InGaAs2(110)/ZrPt3 interface by ML-r2SCAN with HSE06 band edges (remark: this method failed a lab check) -> electron Schottky barrier -0.07 eV
TiMn2Rh in P4/nmm, tetragonal, Mn_Rh + Rh_Mn antisite pair, charge: 0 by ML-DFT (r2SCAN) -> site-exchange energy for two neighboring atoms 0.37 eV
Sc3Pt2Mg2Ge4 in Immm, orthorhombic, Ge_Pt + Pt_Ge antisite pair, charge: 0 by ML-DFT (r2SCAN) -> site-exchange energy for two neighboring atoms 0.71 eV
Au(100)/MgAl2O4(100), coincidence cell 2 by ML-r2SCAN+rVV10 with HSE06 band edges (remark: this method failed a lab check) -> electron Schottky barrier 3.42 eV
(22-1) BaTi2O5 surface in C2/c, monoclinic, from the bulk band edges by ML-hybrid DFT (HSE06) -> VBM depth below vacuum 7.06 eV
Rb2UNp2S6 in C2/m by ML-DFT (r2SCAN) -> average LTC at room temperature excluding isotope scattering, from r2SCAN Boltzmann transport calculations 2.09 W m⁻¹ K⁻¹
K2GaGeO3N in Ama2, orthorhombic by an ML model of a calculation of effective masses (r2SCAN on HSE06's structure, without spin-orbit coupling) -> mean hole effective mass mh* 4.2 m_e
amorphous B0.58Y0.23Al0.19O0.91N0.39 by ML-r2SCAN+rVV10 (remark: a learned potential made the glass) -> energy of formation ΔEf -2.43 eV/atom
Y8BiAs3Te4 in R-3m, rhombohedral by ML-r2SCAN+rVV10 -> ωp 3.51 eV
InZr6N4 in Cmcm, orthorhombic by ML-DFT (r2SCAN) -> bulk modulus 188 GPa
LiAl(SeO4)2 in P-4, tetragonal by ML-DFT (r2SCAN) -> mh 10.2 m_e
Rb4Ca3Ni3Se8 in P1, triclinic, migration of the Rb vacancy, ion charge: 1, path: the easiest by ML-r2SCAN on a learned potential's paths -> migration energy 0.50 eV
FeZr6Pt2 in R-3m by ML-hybrid DFT (HSE06) -> estimated bandgap energy 0.00 eV
Si(100)/BaGe interface by ML-DFT (r2SCAN) -> energy per unit interface area 0.35 J/m²
Pd8Pt2Si in P4/mmm by ML-DFT (r2SCAN) -> ωp 4.83 eV
ZnP2(001)/GdVO4(110) by ML-r2SCAN+rVV10 with HSE06 band edges (remark: 4f levels left out) -> band offset VBM(ZnP2) − VBM(GdVO4) 3.31 eV
Pd2CuIn3 in P4/mmm, tetragonal by ML-DFT (r2SCAN) -> G-modulus 30.5 GPa
HfZrO4 in P2_1, monoclinic, substitutional Co on the O site (Co_O) by ML-r2SCAN with HSE06 band edges (remark: further charges may be stable) -> (+1/0) defect level above the top of the valence band 3.15 eV
PbTi0.5Ge0.5O3/K0.5Ag0.5SbO3 heterostructure (substrate: CaZr0.75Ti0.25O3(001)) by an ML model of a dielectric-dependent hybrid+SOC (remark: this method failed a lab check) -> band offset VBM(PbTi0.5Ge0.5O3) − VBM(K0.5Ag0.5SbO3) 0.43 eV
Ni3TiS4 in I-42m, tetragonal by ML-DFT (r2SCAN) -> ωp 1.44 eV
IrO2(100) (rutile type) covered by Pb(111) by ML-r2SCAN+rVV10 (remark: this method failed a lab check) -> ideal work of separation 1.92 J/m²
KLiSb2O6 in R-3, rhombohedral by ML-DFT (r2SCAN) -> formation energy from the elements -1.80 eV/atom
Pd3Sn on InP(110) by ML-DFT (r2SCAN) -> energy per unit interface area 0.42 J/m²
YAlO3(100) (orthorhombic perovskite type) covered by Pb(111) by ML-r2SCAN+rVV10 with HSE06 band edges -> electron Schottky barrier 3.14 eV